Estimates, from a fitted model

For each compound: ML-estimated electrical resistivity [μΩ cm]; ML-estimated mean atomic volume [Å^3]; ML-estimated energy of formation [eV/atom]
Na0.94Sr0.06: 10.1, 41, 0.00
Ho3Ca23Si11: 127, 28, -0.57
HfZrTaNbGe₄: 76, 17.3, -0.66
SrFe₂As₀.₉₂P₁.₀₈: 150, 17.6, -0.76
Ca₃Ag₂ [P4/mbm]: 19.6, 30, -0.26
CeRu₁.₉Ni₀.₁Ge₂: 69, 18.0, -0.69
AlCr₂B: 54, 10.9, -0.30
CoPdN2: 41.4, 10.6, 0.08
Ce₃Si₁₃Rh₄ [Pm3̄n]: 116, 16.6, -0.74
PbPt₃As: 80, 18.1, -0.31
PrEuSn₃: 88, 28, -0.79
NdGa₀.₆₅Si₁.₃₅: 63, 21, -0.71
Dy₃InN₀.₂O₀.₈: 53, 22, -1.5
Ga₂Ho₃: 167, 25, -0.62
Sr3C: 52, 40, -0.07
ScSnRh₂: 26.1, 16.1, -1.0
Zr2NS: 39.5, 14.8, -1.9
AuGeNb: 150, 16.6, -0.27
TmFe₀.₀₄Ni₁.₉₆B₂C [I4/mmm]: 53, 10.6, -0.51
BaSb3Ru: 107, 27, -0.59
Sm₂Ga₉RhGe₂: 57, 18.7, -0.50
CeRhIn₄.₆₇Sn₀.₃₃: 29.5, 23, -0.53
LaWAsO: 1343, 18.9, -1.9
CrPt2 [I4/mmm]: 22.7, 14.4, -0.21
Bi₅Cr₆Te: 194, 22, -0.04
EuGa₆: 119, 21, -0.36
CaFe₂As₁.₇₄P₀.₂₆: 252, 16.7, -0.62
Si2Mo2C: 71, 12.8, -0.26
InSc₂W₂: 43.6, 19.5, -0.23
LaTaSi4: 71, 18.3, -0.55
MgBi: 51, 29, -0.27
CeNiAs₃: 154, 19.4, -0.9